Estimated by a model fitted to DFT

Compound; Method; Remark; Work per unit area to separate the interface into two free surfaces [J/m²]
orthorhombic Ru2Si(001) on orthorhombic Bi2SiO5(100); ML-estimated r2SCAN+rVV10; this method failed a lab check: work of separation; 2.23
Fm-3m LaSb(100) on I4/mcm Ta2B(101); ML-estimated r2SCAN+rVV10; -; 2.28